crystal, symmetry, system, theory, remark, result
Rb2Ni2TiNb2O10, Ccc2, -, ML-r2SCAN, -, Young's modulus 107 GPa
Y3Cu4B4C3, I4/mmm, -, ML-r2SCAN, -, intensity reflection coefficient at 650 nm 45.0 %
Mg2Co5GaB2, P4/mbm, -, ML-r2SCAN, -, ρ0λ along the best axis 10.6 ×10⁻¹⁶ Ω m²
BiCoO3, Pnma, oxygen vacancy, ML-r²SCAN with HSE06 band edges, further charges may be stable, (0/-) defect level below the bottom of the conduction band 0.50 eV
Mg6Rh5Ir, Cmmm, -, ML-r2SCAN, -, root-mean-square Fermi velocity 7.25 ×10⁵ m/s
Cu3Pd13Te2, C2/m, -, ML-r2SCAN, -, μ_0M_s 0.035 T
YGe4Tc8, I4/mmm, -, ML-r2SCAN, -, imaginary part of the dielectric constant due to interband transitions at 0.5 eV 90
Fe3Mo6Ru3WN, Imm2, -, ML-r2SCAN, -, elastic stiffness constant C11 435 GPa
RbAl3P6O20, C2221, -, ML-r2SCAN, -, optical refractive index 1.520
CaMg2CrSb4, Pmn21, -, ML-r2SCAN, -, Fröhlich coupling constant α for holes 0.57
KPtPS4, I4/mcm, -, ML-r²SCAN+rVV10, -, hole eff. mass (c direction) 0.83 m0
Cs2MoF6, Fm-3m, -, ML-r²SCAN+U, -, vibrational free energy at 298 K -21 meV per atom